# Surrogate-model predictions for materials that may not exist (not first-principles results)

We ran ML-r2SCAN meta-GGA on CHf3MgN3 [No. 221] and found that its dip reflectance is 12.2 %.

We ran ML-r2SCAN meta-GGA on In2Ir2RhSe3Zn [No. 38] and found that its dip reflectance is 39.3 %.

When GaGeIr2Mo4 [No. 115] is calculated with ML-r2SCAN meta-GGA, the dip reflectance is 56.3 %.

We ran ML-r2SCAN meta-GGA on Sr2CaZn6Cu2NiGe3 [Cm] and found that its dip reflectance is 49.9 %.

We ran ML-r2SCAN meta-GGA on GeRe [No. 221] and found that its dip reflectance is 43.4 %.

When Nb2NiRh3 [No. 65] is calculated with ML-r2SCAN meta-GGA, the dip reflectance is 59.4 %.

We ran ML-r2SCAN meta-GGA on CaPd6Zn5 [Cmmm] and found that its dip reflectance is 45.2 %.

When La2Mg2Ni [No. 123] is calculated with ML-r2SCAN meta-GGA, the dip reflectance is 50.9 %.

We ran ML-r2SCAN meta-GGA on PdTiIr4Si4 [P4/mmm] and found that its dip reflectance is 44.1 %.

When Ca2Ga3HfPt4 [No. 115] is calculated with ML-r2SCAN meta-GGA, the dip reflectance is 42.9 %.

When BaLa2Rh [No. 160] is calculated with ML-r2SCAN meta-GGA, the dip reflectance is 40.0 %.

We ran ML-r2SCAN meta-GGA on CuNb3Rh2 [No. 65] and found that its dip reflectance is 55.7 %.

When Ga4Rh5Ti [No. 123] is calculated with ML-r2SCAN meta-GGA, the dip reflectance is 45.4 %.

We ran ML-r2SCAN meta-GGA on GeMn6Sb2 [No. 189] and found that its dip reflectance is 41.1 %.

When Au4CaHf2Sn [No. 166] is calculated with ML-r2SCAN meta-GGA, the dip reflectance is 49.4 %.

We ran ML-r2SCAN meta-GGA on Au4Pd2SnZn3 [No. 115] and found that its dip reflectance is 52.5 %.

We ran ML-r2SCAN meta-GGA on Ag4Hf2Si4Y [No. 71] and found that its dip reflectance is 46.5 %.

When Al2Co2IrMn2Rh [No. 115] is calculated with ML-r2SCAN meta-GGA, the dip reflectance is 45.3 %.

When CaGe6La2 [No. 191] is calculated with ML-r2SCAN meta-GGA, the dip reflectance is 49.0 %.

We ran ML-r2SCAN meta-GGA on MgPdCuAl [F-43m] and found that its dip reflectance is 28.6 %.

We ran ML-r2SCAN meta-GGA on AgCr2Ga5Mo2Nb12 [No. 139] and found that its dip reflectance is 54.5 %.

When Ba2FrO7Ta2 [No. 139] is calculated with ML-r2SCAN+U, the dip reflectance is 3.8 %.

We ran ML-r2SCAN meta-GGA on AlPdYZn [No. 216] and found that its dip reflectance is 34.3 %.

When C2Cr [No. 139] is calculated with ML-r2SCAN+rVV10, the dip reflectance is 43.8 %.